1. monoclinic Cs<sub>5</sub>Ir<sub>3</sub>PtTe<sub>9</sub> (P2/m), temperature: 300: ML-DFT (r2SCAN) mean lattice thermal conductivity with one isotope of each element at 300 K by the Boltzmann equation in r2SCAN 0.56 W/(m K)
2. triclinic Li<sub>2</sub>O<sub>4</sub>Rb<sub>2</sub>Si (P-1), (001)-oriented surface: ML-DFT (r2SCAN) surface energy 0.39 J/m²
3. Sc2W3V4 (R-3m), (02-21) surface: ML-DFT (r2SCAN) work function 3.62 eV
4. orthorhombic Si<sub>2</sub>SnY (Cmcm), (001)-oriented surface: ML-RPBE adsorption energy of N by RPBE -0.40 eV
5. rhombohedral Co<sub>2</sub>NiV (R-3m), Vac<sub>Ni</sub><sup>×</sup>, under nickel-rich conditions: ML-DFT (r2SCAN) formation energy 2.16 eV
6. a-Te<sub>59</sub>Zn<sub>21</sub>P<sub>11</sub>Si<sub>9</sub>: ML-r²SCAN+rVV10 (remark: a learned potential made the glass) formation energy -0.10 eV/atom
7. tetragonal La<sub>2</sub>Na<sub>2</sub>O<sub>2</sub>SeTe (P4mm), at 300 kelvin: ML-DFT (r2SCAN) isotopically pure lattice thermal conductivity 3.4 W/(m K)
8. ErH2–diamond(001) interface: ML-DFT (r2SCAN) interface energy 3.30 J/m²